Estimates, from a fitted model

Columns: ML-estimated thermal conductivity [W m⁻¹ K⁻¹]; ML-estimated formation energy [eV atom⁻¹]
K3FeAg15Te10 is 0.276 -0.32
ZnAsSe3 is 1.29 -0.36
Li2I4O11 is 1.19 -0.74
Zn0.65Mg0.35Se is 4.09 -1.1
KSrGa5O9 is 2.97 -2.4
Al0.33B0.67N is 38.6 -1.3
Zn0.86Fe0.14Se is 3.67 -0.78
Sr4TmB3O10 [Cm] is 1.60 -3.3
LiCs2Br3 is 0.54 -2.0
Fe5O12Yb3 is 5.2 -2.5
CoK6S4 is 1.37 -1.2
Ba0.2Sr0.8SnO3 is 3.20 -2.6
Bi3BO6 [Cmc21] is 1.13 -1.6
HoAgTe2 [I41md] is 0.91 -1.0
Na2Hg3Te4 is 0.412 -0.45
Fe4TbGe12 is 5.3 -0.19
Ru5Sb4 is 5.6 -0.19
Ag0.1Cu1.86S is 0.76 -0.25
CdCs4Sb14 [P2_1/c] is 0.59 -0.26
LaF3O12 is 1.61 -0.9
Si0.98Ge0.02C [P6_3mc] is 199 -0.36
CsAsS2 is 0.98 -0.77
SCuP [Cmc21] is 4.16 -0.28
Sn2Ga2O5 [Pna21] is 2.69 -1.8
B3Fe5O12 is 11.3 -2.1
Al2.085Te0.7S2.3 is 2.61 -1.2
NiSmP [P6_3/mmc] is 12.0 -1.3
EuCsO2 [Fm-3m] is 2.55 -2.7
SnPRb3 is 0.58 -0.40
ZnSb4P8 [C2/c] is 2.77 -0.08
Gd0.98Sc0.02VO4 is 8.0 -3.2
Ga3Ag3Te10Ge2 is 0.91 -0.24